Rough figures, taken from calculations and perturbed at random.

When the MoSi2N4/BiTeI vdW heterojunction (remark: this method failed a lab check: barrier for holes) is treated with approximate r2SCAN+rVV10 with HSE06 band edges, the band offset VBM(BiTeI) − VBM(MoSi2N4) is -0.28 eV.
For the pair binding energy (neutral pair from neutral constituents, positive = bound) of Ti on Mo's site next to interstitial H in 2H-MoS2 (P63/mmc), approximate hybrid DFT (HSE06) yields 1.5 eV.
According to approximate r2SCAN+rVV10, the work of interfacial separation for CuInS2(110) (I-42d)/Sb2S3(100) (Pnma) equals about 0.22 J/m^2.
If approximate r2SCAN+rVV10 is used for monolayer InSe supported on CuZn(110), the resulting unrelaxed work of separation W_sep is 0.39 J/m^2.
Evaluating the pair binding energy (neutral pair from neutral constituents, positive = bound) for La on Sr's site next to Na on Sr's site in tetragonal SrTiO3 (I4/mcm) (remark: sensitive to the host's soft mode; the perfect host can distort, which the reference lacks) with approximate hybrid DFT (HSE06) gives 2.7 eV.
